crystal; space group; case; method; result
Tc2AlO4; Fd-3m; neutral O vacancy, O-rich; ML-r2SCAN; defect formation energy 4.73 eV
(132)-oriented Ta2CrAlO8 surface; Imm2, orthorhombic; -; ML-r2SCAN; ionization potential 6.52 eV
ReSi2Ge2RuO12; P4/mmm, tetragonal; -; ML-r2SCAN; energy of formation -1.98 eV per atom
Cr(110) on HfGeO4(001) (scheelite structure); -; -; ML-r2SCAN+rVV10 with HSE06 band edges; electron barrier 1.86 eV